Approximate values from a learned model for materials that may not exist (not calculations):

ML-r2SCAN meta-GGA gives ZnPd3Ca2As4 [P-4m2] an absorptive part of the interband relative permittivity at 3 eV of 9.8.

ML-r2SCAN meta-GGA predicts that AgMgPd2 [P4/mmm] has an absorptive part of the interband relative permittivity at 3 eV of 9.1.

ML-r²SCAN+rVV10 gives Bi2SnIn2Ti [Pmc21] an absorptive part of the interband relative permittivity at 3 eV of 19.4.

ML-r2SCAN meta-GGA gives Au2Re3Mn3Ta14 [Fddd] an absorptive part of the interband relative permittivity at 3 eV of 20.7.

ML-r2SCAN meta-GGA predicts that LiPd2Cu2 [I4/mmm] has an absorptive part of the interband relative permittivity at 3 eV of 10.0.

ML-r2SCAN meta-GGA predicts that Cu5Ge2Sb3Au5 [Imm2] has an absorptive part of the interband relative permittivity at 3 eV of 13.2.

ML-r2SCAN meta-GGA gives PdGa2H2 [I4/mmm] an absorptive part of the interband relative permittivity at 3 eV of 9.5.

ML-r2SCAN meta-GGA gives N2FeIn [P4/mmm] an absorptive part of the interband relative permittivity at 3 eV of 10.8.

ML-r2SCAN meta-GGA gives Pd5SnSi [P4/mmm] an absorptive part of the interband relative permittivity at 3 eV of 10.5.

ML-r²SCAN+rVV10 gives SnNi2Ba2 [R-3m] an absorptive part of the interband relative permittivity at 3 eV of 6.77.

ML-r2SCAN meta-GGA predicts that La2Y2GaSiGe2Ru4 [R3] has an absorptive part of the interband relative permittivity at 3 eV of 13.7.

ML-r2SCAN meta-GGA predicts that Ni2TbGe2 [I4/mmm] has an absorptive part of the interband relative permittivity at 3 eV of 10.4.

ML-r2SCAN meta-GGA gives AuZr [P4/nmm] an absorptive part of the interband relative permittivity at 3 eV of 16.9.

ML-r2SCAN meta-GGA predicts that Pd4Mg7La3 [C2/m] has an absorptive part of the interband relative permittivity at 3 eV of 7.75.

ML-r2SCAN meta-GGA gives Au6Sn2Ni4In3Ca [I4/mmm] an absorptive part of the interband relative permittivity at 3 eV of 11.2.

ML-r2SCAN meta-GGA gives PtFe3O [R3] an absorptive part of the interband relative permittivity at 3 eV of 14.1.

ML-r2SCAN meta-GGA gives Ni3MnSi2 [P-3m1] an absorptive part of the interband relative permittivity at 3 eV of 11.4.

ML-r2SCAN meta-GGA predicts that IrY3Ba [P21/m] has an absorptive part of the interband relative permittivity at 3 eV of 8.8.

ML-r2SCAN meta-GGA predicts that ScGa3Cu8SiIr4 [P4/mbm] has an absorptive part of the interband relative permittivity at 3 eV of 13.5.

ML-r2SCAN meta-GGA predicts that Ag9CaY2 [R-3m] has an absorptive part of the interband relative permittivity at 3 eV of 4.43.

ML-r2SCAN meta-GGA predicts that GaRuMg2La [P4/mmm] has an absorptive part of the interband relative permittivity at 3 eV of 12.4.

ML-r2SCAN meta-GGA predicts that MgPt3Al2 [P4/mmm] has an absorptive part of the interband relative permittivity at 3 eV of 9.6.

ML-r2SCAN meta-GGA predicts that SnZr2Mg2PS2 [P3m1] has an absorptive part of the interband relative permittivity at 3 eV of 9.2.

ML-r²SCAN+rVV10 predicts that AuGa2Sb4 [P-42m] has an absorptive part of the interband relative permittivity at 3 eV of 16.0.

ML-r2SCAN meta-GGA predicts that AgCoEu2N [P2/c] has an absorptive part of the interband relative permittivity at 3 eV of 8.1.

ML-r2SCAN meta-GGA gives In4Mg9C2N2 [I41/amd] an absorptive part of the interband relative permittivity at 3 eV of 15.3.

ML-r2SCAN meta-GGA gives Zn9Fe2Ti3 [Imma] an absorptive part of the interband relative permittivity at 3 eV of 12.7.

ML-r2SCAN meta-GGA gives Pd12Zn2ZrHf2Y3 [P1] an absorptive part of the interband relative permittivity at 3 eV of 14.0.

ML-r2SCAN meta-GGA predicts that Ce2GaSi3Ni4 [P3m1] has an absorptive part of the interband relative permittivity at 3 eV of 10.6.

ML-r2SCAN meta-GGA predicts that AlRe6Y [P312] has an absorptive part of the interband relative permittivity at 3 eV of 21.2.

ML-r2SCAN meta-GGA gives Ti3Ag2Gd4 [C2/m] an absorptive part of the interband relative permittivity at 3 eV of 10.6.

ML-r2SCAN meta-GGA predicts that Ir2RhSi2 [P-3m1] has an absorptive part of the interband relative permittivity at 3 eV of 11.9.